crystal & space group & theory & result \\
\hline
Cr₂Fe & P4/nmm, #129 & ML-r2SCAN & phonon-limited resistivity at 300 K 35.4 μΩ cm \\
CoIrGaAl & P4mm, #99 & ML-r2SCAN & estimated band gap 0.00 eV \\